Estimates from a network trained on simulations (not simulated directly):

| Compound | Symmetry | Functional | Result |
|---|---|---|---|
| AgZn2BS4 | I-4 | ML-r2SCAN | electronic polarisability 22 Å³ per formula unit |
| Rb2Sc2CeS6 | C2/m | ML-r2SCAN+rVV10 shifted to the HSE06 gap | onset of direct absorption at 1 per μm 2.7 eV |
| TaNb14As | P4/mmm | ML-r2SCAN | interband ε2 (1.25 eV) 36 |
| Mg₂HfZr₂ | I4/mmm, tetragonal | ML-r2SCAN | absorption of a small sphere in water (400 to 700 nm) 14 μm²/μm³ |